Values estimated by a neural network for known or invented materials

Q: What does ML-r²SCAN give for the indium oxybromide (110) surface (space group #129) (from the bulk band edges)?
A: The valence band maximum below the vacuum level is 7.30 eV.

Q: What does ML-r²SCAN+U give for the (10-1) surface of Zn4FeAlO7 (space group P1) (from the bulk band edges)?
A: The valence band maximum below the vacuum level is 6.27 eV.

Task: estimate the ML-r²SCAN+U result for the Ga2MnNiO6 (111) surface (space group #14) (from the bulk band edges).
Answer: valence band maximum below the vacuum level 7.09 eV

Q: What does ML-r²SCAN give for the B2SbP (114) surface (space group #122) (from the bulk band edges)?
A: The valence band maximum below the vacuum level is 4.96 eV.

Q: What does ML-r²SCAN give for the (210) surface of Na5Gd4Si4O16F (space group I-4) (from the bulk band edges)?
A: The valence band maximum below the vacuum level is 6.20 eV.

Task: estimate the ML-r²SCAN result for the (001) facet of antipovite (Cu5O10P2) (from the bulk band edges).
Answer: valence band maximum below the vacuum level 6.59 eV

Task: estimate the ML-r²SCAN result for the (110) surface of AgLaMn2O6 (space group C2/c) (from the bulk band edges).
Answer: valence band maximum below the vacuum level 5.44 eV

Q: What does ML-r²SCAN give for the MoSb2O6 (001) surface (space group #2) (from the bulk band edges)?
A: The valence band maximum below the vacuum level is 7.07 eV.

Q: What does ML-r²SCAN give for the RhRbS2 (01-11) surface (space group #166) (from the bulk band edges)?
A: The valence band maximum below the vacuum level is 3.80 eV.

Task: estimate the ML-r²SCAN result for the Zn7P10 (111) surface (space group #43) (from the bulk band edges).
Answer: valence band maximum below the vacuum level 5.36 eV

Task: estimate the ML-r²SCAN+rVV10 result for the PtK3O2 (010) surface (space group #58) (from the bulk band edges).
Answer: valence band maximum below the vacuum level 2.21 eV

Task: estimate the ML-HSE result for the TaTiSbO6 (110) surface (space group #33) (from the bulk band edges).
Answer: valence band maximum below the vacuum level 7.26 eV

Q: What does ML-HSE give for the Al3TmC3 (10-11) surface (space group #194) (from the bulk band edges) (remark: 4f levels left out)?
A: The valence band maximum below the vacuum level is 3.92 eV.

Q: What does ML-HSE give for the BaGeP2O8 (100) surface (space group #12) (from the bulk band edges)?
A: The valence band maximum below the vacuum level is 10.30 eV.

Task: estimate the ML-r²SCAN result for the GaCsH4 (001) surface (space group #63) (from the bulk band edges).
Answer: valence band maximum below the vacuum level 6.23 eV

Task: estimate the ML-r²SCAN result for the (10-11) facet of strontium sulfoapatite (Sr10P6O24S) (from the bulk band edges).
Answer: valence band maximum below the vacuum level 4.53 eV

Task: estimate the ML-r²SCAN result for the CaBa2F6 (103) surface (space group #139) (from the bulk band edges).
Answer: valence band maximum below the vacuum level 8.09 eV

Q: What does ML-HSE give for the In2ZnGeN4 (100) surface (space group #81) (from the bulk band edges)?
A: The valence band maximum below the vacuum level is 6.03 eV.

Task: estimate the ML-r²SCAN result for the Mg2Ca3GeP4 (010) surface (space group #49) (from the bulk band edges).
Answer: valence band maximum below the vacuum level 3.59 eV

Task: estimate the ML-HSE result for the (310) surface of Bi2SiS5 (space group Cmc21) (from the bulk band edges).
Answer: valence band maximum below the vacuum level 6.51 eV

Q: What does ML-r²SCAN+rVV10 give for the BiCuTeS (010) surface (space group #9) (from the bulk band edges)?
A: The valence band maximum below the vacuum level is 4.71 eV.

Task: estimate the ML-r²SCAN result for the bismuth stannate (001) surface (space group #12) (from the bulk band edges).
Answer: valence band maximum below the vacuum level 5.06 eV

Q: What does ML-HSE give for the BeCaO2 (10-10) surface (space group #152) (from the bulk band edges)?
A: The valence band maximum below the vacuum level is 6.36 eV.

Task: estimate the ML-HSE result for the CaAs2O6 (112) surface (space group #162) (from the bulk band edges).
Answer: valence band maximum below the vacuum level 9.08 eV